Neural-network predictions for real and hypothetical materials (not calculations).

* glassy Ta14.4Si12.8Mg5.6O67.2: ML-r2SCAN meta-GGA (remark: a learned potential made the glass) formation energy -2.94 eV/atom
* amorphous Sb19As13Se44Te24: ML-r2SCAN+D3 (remark: a learned potential made the glass) formation energy -0.04 eV/atom
* amorphous Sb58Sr28Ta14 oxynitride with 16% N: ML-r2SCAN meta-GGA (remark: a learned potential made the glass) formation energy -2.08 eV/atom
* amorphous Si45Ta27La24Al4 oxide: ML-r2SCAN meta-GGA (remark: a learned potential made the glass) formation energy -3.14 eV/atom
* glassy GeSe (atomic ratio Ge:Se = 11:89): ML-r2SCAN+D3 (remark: a learned potential made the glass) formation energy 0.00 eV/atom
* glassy Si15.7Ga9.8Sn9.4O65: ML-r2SCAN meta-GGA (remark: a learned potential made the glass) formation energy -2.47 eV/atom
* amorphous Al53Ga32Mg15 oxynitride with 5% N: ML-r2SCAN meta-GGA (remark: a learned potential made the glass) formation energy -2.70 eV/atom
* glassy Si30.3Sr4.5O65.2: ML-r2SCAN meta-GGA (remark: a learned potential made the glass) formation energy -2.97 eV/atom
* amorphous S26Sb28Te46: ML-r2SCAN+D3 (remark: a learned potential made the glass) formation energy -0.04 eV/atom
* glassy Al19.9Si11.7La7.4O53.6N7.3: ML-r2SCAN meta-GGA (remark: a learned potential made the glass) formation energy -2.94 eV/atom
* glassy Y18Sc11.9Si8.4O61.7: ML-r2SCAN meta-GGA (remark: a learned potential made the glass) formation energy -3.47 eV/atom
* glassy Ge23.9La15.3O41.4N19.5: ML-r2SCAN meta-GGA (remark: a learned potential made the glass) formation energy -2.16 eV/atom
* glassy AsSbTe (atomic ratio As:Sb:Te = 10:27:63): ML-r2SCAN+D3 (remark: a learned potential made the glass) formation energy 0.02 eV/atom
* amorphous Ge40Si16Se32Te12: ML-r2SCAN+D3 (remark: a learned potential made the glass) formation energy -0.05 eV/atom
* glassy Si27.3Mg9.1O63.6: ML-r2SCAN meta-GGA (remark: a learned potential made the glass) formation energy -2.91 eV/atom
* glassy Al17.4Y8.1Sc6.6Si6.6O61.3: ML-r2SCAN meta-GGA (remark: a learned potential made the glass) formation energy -3.34 eV/atom
* glassy GaSiSeS (atomic ratio Ga:Si:Se:S = 16:5:22:57): ML-r2SCAN+D3 (remark: a learned potential made the glass) formation energy -0.26 eV/atom
* glassy Ta14.8Al11.5Si10.7O37.8N25.2: ML-r2SCAN meta-GGA (remark: a learned potential made the glass) formation energy -2.15 eV/atom
* glassy GaGeSiTe (atomic ratio Ga:Ge:Si:Te = 4:16:44:36): ML-r2SCAN+D3 (remark: a learned potential made the glass) formation energy 0.00 eV/atom
* amorphous Si60Ti23Ir17 oxynitride with 23% N: ML-r2SCAN meta-GGA (remark: a learned potential made the glass) formation energy -2.34 eV/atom
* glassy Al16.7Mg12.8Ta9.3O61.2: ML-r2SCAN meta-GGA (remark: a learned potential made the glass) formation energy -3.02 eV/atom
* glassy GaGeSeS (atomic ratio Ga:Ge:Se:S = 10:19:5:66): ML-r2SCAN+D3 (remark: a learned potential made the glass) formation energy -0.28 eV/atom
* amorphous Sb11As6Se83: ML-r2SCAN+D3 (remark: a learned potential made the glass) formation energy 0.02 eV/atom
* glassy La26.3Si14.8O38.9N20: ML-r2SCAN meta-GGA (remark: a learned potential made the glass) formation energy -2.71 eV/atom